La3Pd2CuIn3 [P-62m]
functional: ML-r2SCAN
B/G: 2.53

ZnCoBiLi [F-43m]
functional: ML-r2SCAN
B/G: 2.27

LaNi2Zr2N [I4/mmm]
functional: ML-r2SCAN
B/G: 2.73

ScZnFe2Ir2 [P4/mmm]
functional: ML-r2SCAN
B/G: 2.46

Sr2La3Ga5Sn5Rh10 [P21/m]
functional: ML-r2SCAN
B/G: 2.67

Hf3MgZrSc3In4 [P3m1]
functional: ML-r2SCAN
B/G: 1.82

Pd2AgAu3 [Amm2]
functional: ML-r2SCAN
B/G: 4.26

Sc5InGa2 [I4/mcm]
functional: ML-r2SCAN
B/G: 1.53

La2Al4Zn3Ga [P-4m2]
functional: ML-r2SCAN
B/G: 1.62

IrPd5Au4 [P4/mmm]
functional: ML-r2SCAN
B/G: 3.99

Sr4AlIn3Ge4Ru8 [Cmcm]
functional: ML-r2SCAN
B/G: 2.09

Ra3Ti2NbO9 [P-3m1]
functional: ML-r²SCAN+U
B/G: 1.70

LiSc3Au4 [Im-3m]
functional: ML-r2SCAN
B/G: 2.90

PrPtAs2 [Pnma]
functional: ML-r2SCAN
B/G: 2.25

GaOCl [P41212]
functional: ML-r2SCAN
B/G: 1.60

ZnMn5O7F [R3m]
functional: ML-r²SCAN+U
B/G: 3.20

Cs2TaV2Zn2N7 [P-1]
functional: ML-r2SCAN
B/G: 2.05

NaCa2CrF8 [P21/c]
functional: ML-r²SCAN+U
B/G: 1.99

Zn2Cu4Ag [P4/mmm]
functional: ML-r2SCAN
B/G: 3.83

Y2OS2 [P21/c]
functional: ML-r2SCAN
B/G: 2.03

La2Bi3O5F5 [Cm]
functional: ML-r2SCAN
B/G: 2.26

Y2CuRh [I4/mmm]
functional: ML-r2SCAN
B/G: 2.83

NiCu5Zn2 [Fm-3m]
functional: ML-r2SCAN
B/G: 3.01

AlF2 [Pnna]
functional: ML-r²SCAN+rVV10
B/G: 1.81

CuPt4Ge5 [P4/mmm]
functional: ML-r2SCAN
B/G: 3.98

Zr3PtPdAuZn3 [P-6]
functional: ML-r2SCAN
B/G: 2.84

Cu12NiAgSb4 [Cm]
functional: ML-r2SCAN
B/G: 3.40

Pt6Al2B [Fm-3m]
functional: ML-r2SCAN
B/G: 5.88

Sr2Li3Zn2CuPt3 [P2]
functional: ML-r2SCAN
B/G: 2.47

Sr3NiAl3Ge2 [P-62m]
functional: ML-r2SCAN
B/G: 1.44

Cu3CdO4 [Pm-3n]
functional: ML-r²SCAN+U
B/G: 3.28

SrMgCu2Ga2 [P-3m1]
functional: ML-r2SCAN
B/G: 1.61